Li6LuTh3Pd3 (P-3, #147), (0001) surface | ML-r2SCAN | surface energy σ: 0.7 J/m^2
BaMn2S2 (Cm, #8) | ML-r2SCAN | r2SCAN electronic dielectric constant: 7.7
KPrTiCoN3 (R3, #146) | ML-HSE06 (remark: 4f levels left out) | estimated energy gap: 1.5 eV
Zn5Sc3 (I4/mcm, #140) | ML-r2SCAN, from the Fermi surface | ⟨ωp⟩: 2.8 eV
AcSbS4 (I4_1/acd, #142), hydrogen interstitial defect (H_i), in the growth limit that most favours this defect | ML-r2SCAN+rVV10 with HSE06 band edges (remark: further charges may be stable) | defect formation enthalpy with the Fermi energy at midgap: 1.0 eV
Sr2CuO2(CO3) (I4/m, #87) | ML-r2SCAN | bulk elastic modulus: 99 GPa
amorphous Si53Al32P15 oxide | ML-r2SCAN+rVV10 (remark: a learned potential made the glass) | mass density (ρ): 2.4 g/cm^3
Im-3m Fe(110) on I-43m Li3NbO4(110), fit 2 | ML-r2SCAN+rVV10 with HSE06 band edges (remark: this method failed a lab check) | n-type Schottky barrier height: 1.3 eV
single-layer ZrNCl on a RhTe2 electrode | ML-r2SCAN+rVV10 with HSE06 band edges (remark: this method failed a lab check) | n-type Schottky barrier height: 0.5 eV
Al2O3-SiO2-ZrO2 glass (molar ratio 57.5:26.8:15.7) | ML-r2SCAN+rVV10 (remark: a learned potential made the glass) | mass density (ρ): 3.3 g/cm^3
Na2(BF4)F (C2/c, #15), (110) surface | ML-r2SCAN | surface energy σ: 0.3 J/m^2
K14Hf2Pb18O29 (C222_1, #20) | ML-r2SCAN (remark: without LO-TO splitting) | ω_max(Γ): 687 cm^-1